Machine-learning estimates, not calculations

estimated r²SCAN+rVV10 gives F-43m Li2AgSb(110) on Fm-3m CaF2(110) a work of separation per unit area of 0.93 J/m². estimated r²SCAN+rVV10 gives PtCoO2(0001) on a Nd2O3(0001) substrate (remark: this method failed a lab check: work of separation) a work of separation per unit area of 2.68 J/m². estimated r²SCAN+rVV10 gives HoAs(100) on an Ag(111) substrate a work of separation per unit area of 1.35 J/m². estimated r²SCAN+rVV10 gives R3m NiS(11-20) on Pna21 ZnGeN2(010) (remark: this method failed a lab check: work of separation) a work of separation per unit area of 1.51 J/m². estimated r²SCAN+rVV10 gives Ba2PCl(10-14) on a HfSiO4(110) substrate a work of separation per unit area of 0.62 J/m². estimated r²SCAN+rVV10 gives Hf(0001) on a NaCl(100) substrate (remark: this method failed a lab check: work of separation) a work of separation per unit area of 0.44 J/m². estimated r²SCAN+rVV10 predicts that TiIr3(110) on a SnO2(100) substrate (remark: this method failed a lab check: work of separation) has a work of separation per unit area of 2.62 J/m². estimated r²SCAN+rVV10 gives Pd4Se(100) on a CdO(100) substrate (remark: this method failed a lab check: work of separation) a work of separation per unit area of 1.61 J/m². estimated r²SCAN+rVV10 predicts that ZrN(100) on a LaSe(100) substrate has a work of separation per unit area of 0.92 J/m². estimated r²SCAN+rVV10 predicts that PdGa(100) on a Mo2N(001) substrate has a work of separation per unit area of 2.51 J/m². estimated r²SCAN+rVV10 gives P63/mmc Ta2AlC(0001) on Fm-3m RbH(110) (remark: this method failed a lab check: work of separation) a work of separation per unit area of 0.57 J/m². estimated r²SCAN+rVV10 gives CuAl2(110) on a Zr5Al3C(0001) substrate a work of separation per unit area of 3.76 J/m². estimated r²SCAN+rVV10 predicts that Pt(100) on a TmAu(110) substrate has a work of separation per unit area of 4.6 J/m². estimated r²SCAN+rVV10 predicts that InBi(001) on a Ru(0001) substrate has a work of separation per unit area of 2.21 J/m². estimated r²SCAN+rVV10 gives Mn2Au(001) on a PbTe(100) substrate (remark: this method failed a lab check: work of separation) a work of separation per unit area of 1.74 J/m². estimated r²SCAN+rVV10 gives ScSe(100) on a RuGe(100) substrate (remark: this method failed a lab check: work of separation) a work of separation per unit area of 2.11 J/m². estimated r²SCAN+rVV10 gives C2/c LuNbO4(010) on I-42d SiO2(110) a work of separation per unit area of 2.32 J/m². estimated r²SCAN+rVV10 predicts that MoB2(10-14) on a Ba3Nb2O8(01-12) substrate (remark: this method failed a lab check: work of separation) has a work of separation per unit area of 1.21 J/m². estimated r²SCAN+rVV10 gives SiS2(100) on a NiF2(101) substrate a work of separation per unit area of 0.26 J/m². estimated r²SCAN+rVV10 predicts that LuPd(100) on a TbAs(100) substrate has a work of separation per unit area of 2.05 J/m². estimated r²SCAN+rVV10 gives the MgB-terminated MgB2(10−14) (aluminium diboride type)–RuAl(110) interface (remark: this method has passed no lab check, and failed one on pairs that react) an interface separation energy of 3.13 J/m². estimated r²SCAN+rVV10 predicts that P-3m1 HfS2(0001) on P63/mmc CaIn2P2(0001) has a work of separation per unit area of 0.81 J/m². estimated r²SCAN+rVV10 gives Pt2Si(100) on a CuMnAs(001) substrate a work of separation per unit area of 3.32 J/m². estimated r²SCAN+rVV10 predicts that Pnma CoB(001) on P-31m Li2ZrF6(10-10) (remark: this method failed a lab check: work of separation) has a work of separation per unit area of 0.61 J/m².